formula & space group & functional & hole effective mass m_h* [m0] \\
\hline
Ag3Y2CsSe5 & #63 & ML-r2SCAN+rVV10 & 0.6 \\